However they are worded, all statements below give machine-learned estimates of the named method's results, not calculations or measurements. Some random noise has been added.

This section concerns a film of NiAl(110) on rhenium diboride-type ReB2(10-10) with 1.0e15 atoms/cm² of B at the interface (remark: not checked against measurements), whose relaxed work of separation in ML-r2SCAN is 2.9 J m⁻².
Estimated trap binding energy (last interstitial only, all species neutral, positive if trapped) for one Ru atom in an interstitial position attached to a vacancy whose nearest neighbours include four Sb in diamond-cubic Ge (Fd-3m) (ML-HSE06): 1.7 eV.
Estimated binding energy of the complex (neutral pair from neutral constituents, positive means attraction) for V(Ti)-In(Sr) in antiferrodistortive SrTiO3 (ML-HSE06): 3.9 eV.
The predicted complex binding energy (positive = bound) for neutral pair from neutral constituents for a Fe interstitial defect neighboring an Y-on-Ge substitution (Fe_i–Y_Ge) in zinc-blende SiGe (an ordered alloy), using ML-HSE06, is about 2.4 eV.
The short answer is that the ML-r2SCAN energy of segregation (dopant at the optimal interface site minus dopant in the semiconductor) for the Pt interstitial at the Si(001) face beneath a layer of Y3Au2 (relaxed from COD 2018283) (remark: an idealized interface) is about -2.2 eV.
Density functional theory with ML-HSE06 puts the E_b for neutral defects (energy cost of separating the pair) for Ba on Si's site next to interstitial Li in zinc-blende SiGe (F-43m, an ordered alloy) at 1.7 eV.
In this work, the pairing energy for neutral pair from neutral constituents (isolated defects minus complex) for Br on O's site next to H on O's site in β-Ga2O3 (C2/m) at the ML-HSE06 level is 1.22 eV.
